- ScNbRe2 (P4/mmm): ML-DFT (r2SCAN) elastic constant (C33) 334 GPa
- Ti6Fe13Ir2Pd (Cmmm): ML-DFT (r2SCAN) elastic constant (C33) 247 GPa
- Rh2CuAl5 (I41md): ML-DFT (r2SCAN) elastic constant (C33) 232 GPa
- Ba3Mg11 (R3): ML-DFT (r2SCAN) elastic constant (C33) 49 GPa
- Ca3La2UP6 (C2/m): ML-r2SCAN+rVV10 elastic constant (C33) 110 GPa
- Cu2CoGa2O6 (P21/c): ML-r2SCAN+U elastic constant (C33) 320 GPa
- GaOCl (Pnma): ML-DFT (r2SCAN) elastic constant (C33) 40 GPa
- Rh3InAl2 (P4/mmm): ML-DFT (r2SCAN) elastic constant (C33) 286 GPa